Compound  Method  Φ_Bn [eV]
Re (0001) deposited on MgAl2O4 (001)  ML-r2SCAN+rVV10 with HSE06 band edges  3.29